Output of a DFT surrogate (not calculations)

1. fcc aluminum, dilute limit of Co doping: ML-r2SCAN enthalpy of dissolution of the solute from its elemental form -0.71 eV
2. body-centered cubic tungsten, dilute limit of Mo doping: ML-r2SCAN enthalpy of dissolution of the solute from its elemental form -0.11 eV